SiGe (12.5% Ge)/AlGaAs (68.75% Al), coherently strained to (001)-oriented GaAs; ML-HSE06 + SOC; estimated band gap Eg of Al₀.₆₈₇₅Ga₀.₃₁₂₅As 1.9 eV
Hg₀.₀₆₂₅Zn₀.₉₃₇₅Se₀.₅Te₀.₅/In₀.₅₆₂₅Al₀.₄₃₇₅As₀.₉₃₇₅P₀.₀₆₂₅, coherently strained to (001)-oriented GaAs; ML-HSE06 + SOC; estimated band gap Eg of In₀.₅₆₂₅Al₀.₄₃₇₅As₀.₉₃₇₅P₀.₀₆₂₅ 1.4 eV
In₀.₆₂₅Al₀.₁₈₇₅Ga₀.₁₈₇₅As/In₀.₁₂₅Al₀.₇₅Ga₀.₁₂₅As₀.₁₂₅Sb₀.₈₇₅, coherently strained to (001)-oriented InAs; ML-HSE06 + SOC; estimated band gap Eg of In₀.₁₂₅Al₀.₇₅Ga₀.₁₂₅As₀.₁₂₅Sb₀.₈₇₅ 1.4 eV
InAsP (56.25% P)/AlGaAs (68.75% Al), coherently strained to (110)-oriented Ge; ML-HSE06 + SOC; estimated band gap Eg of Al₀.₆₈₇₅Ga₀.₃₁₂₅As 1.9 eV
In₀.₁₈₇₅Al₀.₂₅Ga₀.₅₆₂₅As/AlGaAs (31.25% Al), coherently strained to (110)-oriented Si; ML-HSE06 + SOC; estimated band gap Eg of Al₀.₃₁₂₅Ga₀.₆₈₇₅As 1.2 eV
InGaAs (18.75% In)/In₀.₇₅Ga₀.₂₅As₀.₅P₀.₅, coherently strained to (110)-oriented InAs; ML-HSE06 + SOC; estimated band gap Eg of In₀.₇₅Ga₀.₂₅As₀.₅P₀.₅ 0.49 eV
GaAsP (81.25% P)/In₀.₈₇₅Al₀.₁₂₅As₀.₅Sb₀.₅, coherently strained to (001)-oriented GaAs; ML-HSE06 + SOC; estimated band gap Eg of In₀.₈₇₅Al₀.₁₂₅As₀.₅Sb₀.₅ 0.29 eV
AlGaSb (93.75% Al)/AlGaSb (81.25% Al), coherently strained to (001)-oriented AlSb; ML-HSE06 + SOC; estimated band gap Eg of Al₀.₈₁₂₅Ga₀.₁₈₇₅Sb 1.4 eV
In0.5625Al0.0625Ga0.375As/Al0.25Ga0.75As0.5Sb0.5 on In0.125Al0.875As(001); ML-HSE06 + SOC; estimated band gap Eg of Al₀.₂₅Ga₀.₇₅As₀.₅Sb₀.₅ 1.1 eV
Ge/In₀.₀₆₂₅Ga₀.₉₃₇₅As₀.₈₇₅P₀.₁₂₅, coherently strained to (110)-oriented In₀.₄₃₇₅Al₀.₅₆₂₅As₀.₇₅P₀.₂₅; ML-HSE06 + SOC; estimated band gap Eg of In₀.₀₆₂₅Ga₀.₉₃₇₅As₀.₈₇₅P₀.₁₂₅ 0.8 eV
AlSb/In₀.₄₃₇₅Al₀.₅₆₂₅As₀.₅₆₂₅Sb₀.₄₃₇₅, coherently strained to (110)-oriented GaSb; ML-HSE06 + SOC; estimated band gap Eg of In₀.₄₃₇₅Al₀.₅₆₂₅As₀.₅₆₂₅Sb₀.₄₃₇₅ 1.0 eV
In₀.₃₇₅Ga₀.₆₂₅As₀.₁₂₅Sb₀.₈₇₅/GaSb, coherently strained to (110)-oriented GaSb; ML-HSE06 + SOC; estimated band gap Eg of GaSb 0.58 eV
InGaP (31.25% In)/InGaP (68.75% In), coherently strained to (001)-oriented GaAs; ML-HSE06 + SOC; estimated band gap Eg of In₀.₆₈₇₅Ga₀.₃₁₂₅P 1.7 eV
CdS₀.₅₆₂₅Se₀.₃₁₂₅Te₀.₁₂₅/GaPSb (68.75% Sb), coherently strained to (110)-oriented InAs; ML-HSE06 + SOC; estimated band gap Eg of GaP₀.₃₁₂₅Sb₀.₆₈₇₅ 0.41 eV
Al₀.₃₇₅Ga₀.₆₂₅As₀.₈₇₅Sb₀.₁₂₅/AlP, coherently strained to (001)-oriented GaAs; ML-HSE06 + SOC; estimated band gap Eg of AlP 1.9 eV
In0.125Al0.8125Ga0.0625As0.4375P0.5625/In0.0625Ga0.9375As0.1875P0.8125 on AlAs0.875Sb0.125(001); ML-HSE06 + SOC; estimated band gap Eg of In₀.₀₆₂₅Ga₀.₉₃₇₅As₀.₁₈₇₅P₀.₈₁₂₅ 1.4 eV